Values estimated by a neural network for real and hypothetical materials (not calculations):

We ran ML-LDA on Be4BiO2 (Cmcm) and found that its rigidity modulus is 39.4 GPa. We ran ML-r2SCAN on a (001)-oriented La2BeIrO6 surface (P21/c) (from the bulk band edges) and found that its valence band maximum below the vacuum level is 3.27 eV.